Machine-learning estimates, not calculations

P4/mmm CuAu(110) on Pm-3m ScPt3(110) by ML-estimated r²SCAN+rVV10 => work of separation 3.5 J/m²
film of hcp Lu (0001) on orthorhombic BaI$_{2}$ (001) by ML-estimated r²SCAN+rVV10 (remark: this method failed a lab check: work of separation) => work of separation 0.9 J/m²
P-3m1 La2O3(0001) on P4/nmm LaSF(001) by ML-estimated r²SCAN+rVV10 => work of separation 0.8 J/m²
film of cubic Cu$_{3}$VS$_{4}$ (110) on perovskite YScO$_{3}$ (100) by ML-estimated r²SCAN+rVV10 => work of separation 1.1 J/m²
film of cubic VN (100) on cubic MgS (100) by ML-estimated r²SCAN+rVV10 (remark: this method failed a lab check: work of separation) => work of separation 0.5 J/m²
film of tetragonal Mo$_{5}$Si$_{3}$ (101) on hexagonal Nb$_{5}$N$_{6}$ (10$\bar{1}$2) by ML-estimated r²SCAN+rVV10 => work of separation 3.3 J/m²
film of tetragonal InGaAs$_{2}$ (100) [zincblende (110)] on pyrochlore Gd$_{2}$Sn$_{2}$O$_{7}$ (110) by ML-estimated r²SCAN+rVV10 => work of separation 0.7 J/m²
Ca(001) on ZrSiO4(100) (zircon structure) by ML-estimated r²SCAN+rVV10 (remark: this method failed a lab check: a work of adhesion's change between two substrates) => work of separation 1.4 J/m²
film of mullite-type Bi$_{2}$Al$_{4}$O$_{9}$ (001) on cubic Cu$_{3}$NbSe$_{4}$ (100) by ML-estimated r²SCAN+rVV10 => work of separation 0.6 J/m²
Pm-3n W(110) on Pbcn W2C(010) by ML-estimated r²SCAN+rVV10 => work of separation 5.8 J/m²
V(110) on Sr-ended SrVO3(001) (cubic perovskite structure) by ML-estimated r²SCAN+rVV10 (remark: this method has passed no lab check, and failed one on pairs that react) => work of separation 1.7 J/m²
film of rhombohedral InF$_{3}$ (01$\bar{1}$2) on orthorhombic TlAgTe (101) by ML-estimated r²SCAN+rVV10 => work of separation 0.7 J/m²
Fm-3m Cu(111) on Fm-3m K2PtCl6(110) by ML-estimated r²SCAN+rVV10 (remark: this method failed a lab check: work of separation) => work of separation 0.6 J/m²
film of hexagonal TaB$_{2}$ (0001) on orthorhombic BaPdS$_{2}$ (110) by ML-estimated r²SCAN+rVV10 (remark: this method failed a lab check: work of separation) => work of separation 2.8 J/m²
film of rock-salt InTe (110) on hexagonal AlB$_{2}$ (10$\bar{1}$2) by ML-estimated r²SCAN+rVV10 => work of separation 1.1 J/m²
film of orthorhombic SrCaGe (001) on cubic CaSe (100) by ML-estimated r²SCAN+rVV10 => work of separation 0.6 J/m²